Properties predicted by machine learning for known or invented materials (not calculations):

| Crystal | Theory | Remark | Ideal work of separation with unrelaxed surfaces [J/m2] |
|---|---|---|---|
| RuZr–Al2O3 interface | ML-r2SCAN | a learned potential made the glass | 2.93 |
| NiPd–HfO2 interface, interfacial oxygen 2 nm⁻² | ML-r2SCAN | a learned potential made the glass | 2.04 |
| Lu3Ta–ZrO2 interface, interfacial oxygen 4.5 nm⁻² | ML-r2SCAN | a learned potential made the glass | 4.68 |
| crystalline Ta3Pd–Al2O3 interface, interfacial oxygen 7 nm⁻² | ML-r2SCAN | a learned potential made the glass | 2.08 |
| CuHf–Al2O3 interface | ML-r2SCAN | a learned potential made the glass | 2.91 |
| Ba3Ca–ZrO2 interface | ML-r2SCAN | a learned potential made the glass | 3.04 |
| crystalline Ti3ZrN4–SiO2 interface | ML-r2SCAN | a learned potential made the glass | 0.94 |
| RuSn–ZrO2 interface | ML-r2SCAN | a learned potential made the glass | 0.34 |
| Cr3Ag–HfO2 interface | ML-r2SCAN | a learned potential made the glass | 1.24 |
| Mo3Al–SiO2 interface | ML-r2SCAN | a learned potential made the glass | 1.17 |
| crystalline TcPt–Al2O3 interface | ML-r2SCAN | a learned potential made the glass | 1.71 |
| Cu3Tc–SiO2 interface | ML-r2SCAN | a learned potential made the glass | 0.49 |